Learned estimates of DFT results:

Na2RaSb2O7 [P-1] | ML-r²SCAN (remark: without LO-TO splitting) | top optical phonon: 754 cm⁻¹
RuO [Pm-3m] | ML-r²SCAN | energy of formation: -0.60 eV per atom